VCs2AtO6 (C2/m) was studied in ML-r2SCAN+U, where its effective mass of a hole (m*h) equals 7.9 mₑ.
Within ML-HSE06, P replacing S in TiInCu3S4 (P2_1/m) (remark: further charges may be stable) is found to have a (0/−) acceptor level above the valence band of 0.32 eV.
Within ML-r2SCAN, crystalline HfNiN2 on amorphous Al2O3 with 2 O/nm² between them (remark: a learned potential made the glass; this method failed a lab check) is found to have a metal gate effective work function of 4.30 eV.
Within an ML model of a learned potential, amorphous GeSiTeSe (atomic ratio Ge:Si:Te:Se = 16:8:55:21) is found to have a volumetric mass density of 4.76 g/cm^3.
Within ML-r2SCAN+rVV10, SnMgRb2Te4 (I-4) is found to have an electron band mass of 0.57 mₑ.
HfSe2W (P4/mmm) was studied in ML-r2SCAN, where its predicted band gap equals 0.00 eV.
Within an ML model of a dielectric-dependent hybrid + SOC, β-Al0.75Ga1.25O3/β-AlGaO3 on β-Al0.25Ga1.75O3(001) (remark: this method failed a lab check) is found to have a valence band step from β-AlGaO3 to β-Al0.75Ga1.25O3 of 0.06 eV.
Within ML-r2SCAN with HSE06's shift, amorphous SiTeSe (atomic ratio Si:Te:Se = 25:48:27) (remark: a learned potential made the glass; this method failed a lab check) is found to have a predicted optical gap E_opt from Tauc extrapolation of 1.21 eV.
InNa5Cl6 (C2/m) was studied in ML-HSE06, where its predicted band gap equals 4.31 eV.
Within ML-r2SCAN, InOs2La2 (Cmmm) is found to have a shear modulus G of 32.1 GPa.
Within ML-HSEsol, BeMgO2 (Cmce) is found to have a predicted band gap of 6.53 eV.
the junction between GaAs0.25Sb0.75 and In0.875Ga0.125As0.8125Sb0.1875 (substrate: Si(001)) was studied in ML-HSE06 + SOC (remark: this method failed a lab check), where its conduction band step from GaAs0.25Sb0.75 to In0.875Ga0.125As0.8125Sb0.1875 equals -0.60 eV.